Estimates, from a fitted model

For each compound: ML-estimated highest phonon frequency [wavenumbers]; ML-estimated Young's modulus [gigapascals]
La(OK)3: 442 49
ScNbZn2O6: 771 190
Ca2Ta6FeO17F3: 937 200
MgSb2CoO5: 755 80
Sc0.08Fe1.091B1.828O4: 1218 210
AlVO4: 1017 180
Sm2Zn2Pd2O7: 607 150
Cs2NaMn(AlN)6: 809 150